Machine-learning estimates, not calculations

formula & space group & system & functional & remark & result \\
\hline
4H-SiC & - & tin-vacancy pair (Sn_C–v_C) & ML-estimated HSE & shallow levels aren't counted & charge-state transition level (0/-1) referenced to the VBM 2.62 eV \\
InP & - & gallium-silicon pair (Ga_P–Si_In) & ML-estimated HSE & - & pair binding energy (isolated defects minus complex) for Ga_P (q = -2) + Si_In (q = +1) → (Ga_P–Si_In) (q = -1) 1 eV \\
GaN & - & selenium-yttrium pair (Se_N–Y_Ga) & surrogate HSE & - & pair binding energy (isolated defects minus complex) for neutral defects -0.18 eV \\
α-Al2O3 & R-3c, no. 167 & silicon-silicon pair (Si_Al–Si_Al) & surrogate HSE & - & pair binding energy (isolated defects minus complex) for Si_Al (q = -1) + Si_Al (q = +1) → (Si_Al–Si_Al) (q = 0) 1.1 eV \\
HfSiO4 & I41/amd & interstitial Fe next to interstitial N & ML-predicted HSE & - & pair binding energy (isolated defects minus complex) for Fermi energy at mid-gap 1.54 eV \\
bixbyite In2O3 & - & gallium-phosphorus pair (Ga_In–P_In) & estimated HSE & - & pair binding energy (isolated defects minus complex) for Fermi energy at mid-gap 0.29 eV \\
hexagonal La2O3 & - & strontium-manganese pair (Sr_La–Mn_i) & ML-HSE & - & pair binding energy (isolated defects minus complex) for Sr_La (q = -1) + Mn_i (q = +2) → (Sr_La–Mn_i) (q = +1) 0.55 eV \\
rutile GeO2 & - & lithium-sodium pair (Li_i–Na_i) & ML-estimated HSE & - & pair binding energy (isolated defects minus complex) for neutral defects -0.07 eV \\
rhombohedral perovskite AlLaO3 & - & silver-vacancy pair (Ag_Al–v_O) & estimated HSE & shallow levels aren't counted & charge-state transition level (+2/+1) referenced to the VBM 0.68 eV \\
β-Ga2O3 & C2/m & B on Ga's site next to Mn on Ga's site & ML-predicted HSE & - & pair binding energy (isolated defects minus complex) for B_Ga (q = 0) + Mn_Ga (q = -1) → (B_Ga–Mn_Ga) (q = -1) 0.15 eV \\
ferroelectric orthorhombic HfO2 & - & beryllium-yttrium pair (Be_Hf–Y_Hf) & ML-estimated HSE & - & pair binding energy (isolated defects minus complex) for Be_Hf (q = 0) + Y_Hf (q = -1) → (Be_Hf–Y_Hf) (q = -1) 0.99 eV \\
ordered Hf0.5Zr0.5O2 & Pc, no. 7 & iron-titanium pair (Fe_Zr–Ti_Hf), an ordered alloy & ML-estimated HSE & - & pair binding energy (isolated defects minus complex) for Fermi energy at the conduction band edge -0.77 eV \\
anatase TiO2 & - & sulfur-yttrium pair (S_O–Y_Ti) & estimated HSE & - & pair binding energy (isolated defects minus complex) for S_O (q = +4) + Y_Ti (q = -1) → (S_O–Y_Ti) (q = +3) 0.45 eV \\
cubic Sc2O3 & Ia-3 & Al on Sc's site next to Zn on Sc's site & ML-HSE & - & pair binding energy (isolated defects minus complex) for Al_Sc (q = 0) + Zn_Sc (q = +1) → (Al_Sc–Zn_Sc) (q = +1) 0.5 eV \\
Si & - & migration of the I_Si–v_Si pair, charge state +2 & estimated r²SCAN & - & migration barrier 1.97 eV \\
baddeleyite (ZrO2) & - & tungsten-zinc pair (W_Zr–Zn_Zr) & ML-HSE & shallow levels aren't counted & charge-state transition level (0/-1) referenced to the VBM 3.43 eV \\
β-Si3N4 & - & carbon-tantalum pair (C_Si–Ta_Si) & estimated HSE & - & pair binding energy (isolated defects minus complex) for Fermi energy at mid-gap 0.69 eV \\
alpha-quartz SiO2 & P3221, no. 154 & sodium-hydrogen pair (Na_Si–H_i) & ML-predicted HSE & - & pair binding energy (isolated defects minus complex) for Na_Si (q = -3) + H_i (q = +1) → (Na_Si–H_i) (q = -2) 4.21 eV \\
hexagonal BN & - & nitrogen-phosphorus pair (N_B–P_N) & surrogate HSE & shallow levels aren't counted & charge-state transition level (+2/+1) under the CBM 4.91 eV \\
zinc-blende CdTe & F-43m & Ge on Cd's site next to interstitial Te & ML-predicted HSE & shallow levels aren't counted & charge-state transition level (+2/0) referenced to the VBM 0.7 eV \\
zinc blende ZnS & F-43m, no. 216 & gallium-nickel pair (Ga_Zn–Ni_i) & ML-HSE & shallow levels aren't counted & charge-state transition level (+1/-1) referenced to the VBM 2.98 eV \\
molybdenite (MoS2) & P63/mmc, no. 194 & chlorine-oxygen pair (Cl_S–O_i) & estimated HSE & - & pair binding energy (isolated defects minus complex) for neutral defects 0.15 eV \\
zinc blende Si0.5Ge0.5 & - & antimony-fluorine pair (Sb_Si–F_i), an ordered alloy & ML-estimated HSE & shallow levels aren't counted & charge-state transition level (+2/0) referenced to the VBM 0.01 eV \\
Ge & - & migration of the Hf_Ge–v_Ge pair, charge state 0 & surrogate r²SCAN & - & migration barrier 1.72 eV \\